Neural-network predictions for known or invented materials

According to ML-DFT (r2SCAN), K9Ho2Pa3Ga2O30 (P-1) has an electronic permittivity by r2SCAN of 3.0.
At the ML-hybrid DFT (HSE06) level, calcium hafnium oxide (CaHf5O11) (Cmcm) shows an electronic permittivity of 3.8.
At the ML-DFT (r2SCAN) level, rubidium cadmium indium telluride (RbCd2InTe4) (Pmm2) shows an electronic permittivity by r2SCAN of 6.6.
According to ML-hybrid DFT (HSE06), Nd5As2Se10Cl (C2/m) has an electronic permittivity of 9.
At the ML-DFT (r2SCAN) level, bismuth aluminum oxide (BiAlO3) (Pna21) shows an electronic permittivity of 5.0.
At the ML-DFT (r2SCAN) level, Si3C4 (Pna21) shows an electronic permittivity by r2SCAN of 8.
According to ML-hybrid DFT (HSE06), CsSc(CO3)2 (C2/c) has an electronic permittivity of 2.7.
According to ML-DFT (r2SCAN), V7AsO20 (P1) has an electronic permittivity of 5.4.
According to ML-r2SCAN and HSE06, rubidium palladium potassium fluoride (RbPdKF6) (P-31c) has an electronic permittivity of 2.1.
At the ML-DFT (r2SCAN) level, thallium yttrium scandium telluride (Tl2YScTe4) (R-3m) shows an electronic permittivity of 10.
At the ML-r2SCAN+U+rVV10 and HSE06 level, copper palladium fluoride (Cu2PdF8) (C2/m) shows an electronic permittivity of 3.1.
At the ML-hybrid DFT (HSE06) level, Rb2SeBr6 (P4/mnc) shows an electronic permittivity of 4.3.
According to ML-r2SCAN and r2SCAN+rVV10, kalicinite (KHCO3) has an electronic permittivity of 2.2.
According to ML-hybrid DFT (HSE06), Ba2(PO4)Br (Pbcm) has an electronic permittivity of 3.0.
According to ML-DFT (r2SCAN), Cs4Se3Po3 (P1) has an electronic permittivity by r2SCAN of 6.7.
At the ML-DFT (r2SCAN) level, cesium barium fluoride (CsBaF3) (Pm-3m) shows an electronic permittivity of 2.2.